ML-r2SCAN with HSE06 band edges gives a beryllium antisite on the zinc site in tetragonal BeZnGe2As4 (I-4) (growth conditions giving the lowest defect formation energy) (remark: further charges may be stable) a ΔEf(q = 0) with the Fermi energy at the VBM of 0.01 eV.

ML-r2SCAN with HSE06 band edges predicts that hydrogen in an interstitial position in tetragonal CdP2 (P4_32_12) (growth conditions giving the lowest defect formation energy) (remark: further charges may be stable) has a ΔEf(q = 0) with the Fermi energy at the VBM of 2.24 eV.

ML-r2SCAN+rVV10 with HSE06 band edges predicts that hydrogen in an interstitial position in monoclinic Ag2CdSnSe3S (Cm) (growth conditions giving the lowest defect formation energy) (remark: further charges may be stable) has a ΔEf(q = 0) with the Fermi energy at the VBM of 1.47 eV.

ML-r2SCAN with HSE06 band edges predicts that hydrogen in an interstitial position in orthorhombic Ag2MgO2 (P2_12_12) (growth conditions giving the lowest defect formation energy) (remark: further charges may be stable) has a ΔEf(q = 0) with the Fermi energy at the VBM of 1.76 eV.

ML-r2SCAN+rVV10 with HSE06 band edges predicts that substitutional fluorine on the tellurium site in hexagonal MgTe (P6_3mc) (growth conditions giving the lowest defect formation energy) (remark: further charges may be stable) has a ΔEf(q = 0) with the Fermi energy at the VBM of 2.44 eV.

ML-r2SCAN with HSE06 band edges gives substitutional lanthanum on the lithium site in tetragonal Li2CN2 (I4/mmm) (growth conditions giving the lowest defect formation energy) (remark: further charges may be stable) a ΔEf(q = 0) with the Fermi energy at the VBM of 4.72 eV.

ML-r2SCAN with HSE06 band edges predicts that hydrogen in an interstitial position in rhombohedral ordered ZnSe0.8S0.2 (R3m) (growth conditions giving the lowest defect formation energy) (remark: further charges may be stable) has a ΔEf(q = 0) with the Fermi energy at the VBM of 2.85 eV.

ML-r2SCAN with HSE06 band edges gives substitutional scandium on the yttrium site in monoclinic Y2HfO5 (C2) (growth conditions giving the lowest defect formation energy) (remark: further charges may be stable) a ΔEf(q = 0) with the Fermi energy at the VBM of 0.25 eV.

ML-r2SCAN with HSE06 band edges gives a silicon-site vacancy in orthorhombic PbSiO4 (Cmmm) (growth conditions giving the lowest defect formation energy) (remark: further charges may be stable) a ΔEf(q = 0) with the Fermi energy at the VBM of 6.49 eV.

ML-r2SCAN with HSE06 band edges predicts that Mn on Ga's site in Ga7InAs8 (F-43m) (in the growth that favours it most) (remark: further charges may be stable) has a ΔEf(q = 0) with the Fermi energy at the VBM of 0.79 eV.

ML-r2SCAN with HSE06 band edges gives substitutional antimony on the germanium site in hexagonal Y3CuGeS7 (P6_3) (growth conditions giving the lowest defect formation energy) (remark: further charges may be stable) a ΔEf(q = 0) with the Fermi energy at the VBM of 1.51 eV.

ML-r2SCAN+rVV10 with HSE06 band edges gives substitutional aluminum on the germanium site in monoclinic Ag2CdGeTeSe3 (Cm) (growth conditions giving the lowest defect formation energy) (remark: further charges may be stable) a ΔEf(q = 0) with the Fermi energy at the VBM of 0.78 eV.